At the ML-HSE06 + spin-orbit coupling level, InAs/In0.25Al0.5Ga0.25Sb on GaSb(001) (remark: this method failed a lab check) shows a hole barrier from the first layer into the second of -0.5 eV.
At the ML-HSE06 + spin-orbit coupling level, Hg0.6875Zn0.1875Cd0.125S0.1875Te0.8125/Hg0.3125Mg0.6875Te on MgTe(110) (remark: this method failed a lab check) shows a hole barrier from the first layer into the second of 0.5 eV.
At the ML-HSE06 + spin-orbit coupling level, the Ga0.8125Al0.1875As/In0.3125Al0.25Ga0.4375As0.4375Sb0.5625 heterojunction grown on In0.9375Ga0.0625P(110) (remark: this method failed a lab check) shows a hole barrier from the first layer into the second of -0.5 eV.
At the ML-HSE06 + spin-orbit coupling level, the Ga0.0625Al0.9375Sb/In0.5625Al0.4375As0.6875Sb0.3125 heterojunction grown on InAs(110) (remark: this method failed a lab check) shows a hole barrier from the first layer into the second of 0.2 eV.